{"formula": "Hf3Si2 (110)/barium tungstate (001) Schottky contact", "xc": "ML-r²SCAN+rVV10 with HSE06 band edges", "remark": "this method failed a lab check", "barrier height ΦBn [eV]": 1.11}
{"formula": "NdPt2 (110)/strontium metatantalate (100) Schottky contact", "xc": "ML-r²SCAN+rVV10 with HSE06 band edges", "remark": "this method failed a lab check; 4f levels left out", "barrier height ΦBn [eV]": 0.40}
{"formula": "iridium (100)/strontium selenide (100) Schottky contact", "xc": "ML-r²SCAN+rVV10 with HSE06 band edges", "remark": "this method failed a lab check", "barrier height ΦBn [eV]": 0.90}
{"formula": "titanium (0001)/aluminum carbide (0001) Schottky contact", "xc": "ML-r²SCAN+rVV10 with HSE06 band edges", "remark": "this method failed a lab check", "barrier height ΦBn [eV]": 0.54}
{"formula": "trinickel diselenide (10-11)/thallium indium disulfide (10-12) Schottky contact", "xc": "ML-r²SCAN+rVV10 with HSE06 band edges", "remark": "this method failed a lab check", "barrier height ΦBn [eV]": 0.01}
{"formula": "Fm-3m TaC(100) on P63mc AlN(0001)B, fit 2", "xc": "ML-r²SCAN+rVV10 with HSE06 band edges", "remark": "this method failed a lab check", "barrier height ΦBn [eV]": 2.56}
{"formula": "Ni3Sn4 (100)/Ca3VN3 (100) Schottky contact", "xc": "ML-r²SCAN+rVV10 with HSE06 band edges", "remark": "this method failed a lab check", "barrier height ΦBn [eV]": 1.12}
{"formula": "gold (100)/lead iodide (0001) [4H polytype] Schottky contact", "xc": "ML-r²SCAN+rVV10 with HSE06 band edges", "remark": "this method failed a lab check", "barrier height ΦBn [eV]": 0.00}
{"formula": "Fm-3m Pb(100) on F-43m ZnTe(110)", "xc": "ML-r²SCAN+rVV10 with HSE06 band edges", "remark": "this method failed a lab check", "barrier height ΦBn [eV]": 1.26}
{"formula": "titanium(III) oxide (01-12)/indium antimonide (100) Schottky contact", "xc": "ML-r²SCAN+rVV10 with HSE06 band edges", "remark": "this method failed a lab check", "barrier height ΦBn [eV]": -0.21}
{"formula": "dihafnium sulfide (0001)/indium monoselenide (0001) (P-6m2) Schottky contact", "xc": "ML-r²SCAN+rVV10 with HSE06 band edges", "remark": "this method failed a lab check", "barrier height ΦBn [eV]": 0.72}
{"formula": "NbRh3 (110)/silica (001) (I-42d) Schottky contact", "xc": "ML-r²SCAN+rVV10 with HSE06 band edges", "remark": "this method failed a lab check", "barrier height ΦBn [eV]": 3.32}
{"formula": "NdHg (110)/thallium indium diselenide (211) Schottky contact", "xc": "ML-r²SCAN+rVV10 with HSE06 band edges", "remark": "this method failed a lab check; 4f levels left out", "barrier height ΦBn [eV]": -0.03}
{"formula": "MgPd (100)/Sr4As2O (001) Schottky contact", "xc": "ML-r²SCAN+rVV10 with HSE06 band edges", "remark": "this method failed a lab check", "barrier height ΦBn [eV]": 0.55}
{"formula": "Fm-3m YB12(110) on F-43m AlSb(110)", "xc": "ML-r²SCAN+rVV10 with HSE06 band edges", "remark": "this method failed a lab check", "barrier height ΦBn [eV]": 0.95}
{"formula": "zirconium (0001)/aluminum antimonide (111)B Schottky contact, lattice match 3", "xc": "ML-r²SCAN+rVV10 with HSE06 band edges", "remark": "this method failed a lab check", "barrier height ΦBn [eV]": 1.07}